BiSbBr6 in C2
functional: ML-r²SCAN+rVV10
highest phonon frequency: 196 cm-1

RbTlGeS3 in C2/m, #12
functional: ML-r²SCAN+rVV10
highest phonon frequency: 446 cm-1

CsAg3S2 in P2/m, #10
functional: ML-r²SCAN+rVV10
highest phonon frequency: 297 cm-1

NbGe3P2W6 in Fd-3m, #227
functional: ML-r²SCAN
highest phonon frequency: 398 cm-1